Learned estimates of DFT results for known or invented materials:

ML-r²SCAN+rVV10 predicts that the La2SnO5 (3 1 -1) surface [C2/c] has an ionization potential (IP) of 5.89 eV. ML-r²SCAN gives the (010) surface of SiAlO3 [Pcca] an ionization potential (IP) of 6.83 eV. ML-r²SCAN predicts that the AgCu3I4 (1 1 0) surface [Pmn2_1] has an ionization potential (IP) of 5.14 eV. ML-r²SCAN gives the (110) surface of CsGe2N3 [Cmc21] an ionization potential (IP) of 3.29 eV.